Machine-learning estimates

[ML-r2SCAN+rVV10] amorphous Hf₀.₆₄Al₀.₂₃Zr₀.₁₃O₁.₃₂N₀.₃₇ (remark: a learned potential made the glass): formation energy = -3.1 eV/atom
[ML-DFT (r2SCAN)] monoclinic Zr₃C₂Bi₃ [C2/m]: bulk modulus = 46 GPa
[ML-DFT (r2SCAN)] crystalline Ni3Ru on amorphous ZrO2 (remark: a learned potential made the glass): unrelaxed work of separation = 1.6 J/m²
[ML-r2SCAN+rVV10] tetragonal LaAsSSe₂ [P4/nmm]: predicted band gap = 0.0 eV
[ML-DFT (r2SCAN)] monoclinic ordered Mg₀.₂Zn₀.₈ [C2/m]: predicted band gap = 0.0 eV
[ML-r2SCAN+D3] amorphous Se₇₁Si₁₆Ga₁₃ (remark: a learned potential made the glass): predicted gap without tail states = 1.7 eV
[ML-HSE06 on a learned potential's paths] ScTaO4 [P2/c], Sc migration by the vacancy mechanism, charge: 3, path: the easiest: migration barrier = 2.4 eV
[ML-r2SCAN+rVV10 with HSE06 band edges] Pd(001)/baddeleyite-type HfO₂(001) interface: electron barrier = 2.3 eV
[ML-DFT (r2SCAN)] WN/6H-SiC(0001) metal-semiconductor junction: interface energy = -0.6 J/m²
[ML-hybrid DFT (HSE06)] monoclinic C₈H₆AgNO₂ [P2₁/c]: predicted band gap = 3.3 eV
[ML-DFT (r2SCAN)] amorphous Si₄₃Ge₂₂S₂₁Te₁₄ (remark: a learned potential made the glass): static dielectric constant = 14
[ML-DFT (r2SCAN)] amorphous As65Pb21Si14 oxide (remark: a learned potential made the glass): static dielectric constant = 11
[ML-DFT (r2SCAN)] tetragonal AgRh₄Ni₄ intermetallic [I4/mmm], (110) surface: work function = 4.7 eV
[ML-HSE06+SOC] Ga₀.₃₁₂₅In₀.₆₈₇₅As/MgSe₀.₆₈₇₅S₀.₃₁₂₅, pseudomorphic on InP(001) (remark: this method failed a lab check): hole barrier from the first layer into the second = 1.9 eV
[ML-r2SCAN+rVV10] Pt(001)/MoB(110) interface (remark: this method failed a lab check): work of separation = 4.5 J/m²
[ML-r2SCAN+U] monoclinic Cu₃MnInSnO₆ [C2], neutral manganese vacancy (VMn), Mn-rich limit: defect formation energy = 3.6 eV
[ML-r2SCAN+rVV10 with HSE06 band edges] Au(001)/YTaO₄(1̄11) interface: electron barrier = 2.3 eV
[ML-DFT (r2SCAN)] Lu2Bi2Ti3O12 [P-1]: energy of formation = -2.9 eV per atom
[ML-DFT (r2SCAN)] YIn₃/AlGaSb₂(001) metal-semiconductor junction: interface energy = 0.2 J/m²
[ML-DFT (r2SCAN)] orthorhombic Y₆Ni₅Rh intermetallic [Cmmm]: bulk modulus = 93 GPa
[ML-DFT (r2SCAN)] triclinic barium bismuth niobium oxide BaBi₆Nb₄O₂₀(010) surface [P1̄]: surface energy = 0.7 J/m²
[ML-r2SCAN+U] trigonal yttrium iron titanium oxide YFeTi₂O₇ [P3̄c1]: hole mass = 4 m_e
[ML-DFT (r2SCAN)] ZrTi2Zn6Ag2W [Pn-3m], (110) surface: work function = 4.2 eV
[ML-r2SCAN+U and HSE06] Ba5Y8Mn4O21 [I4/m]: static permittivity = 21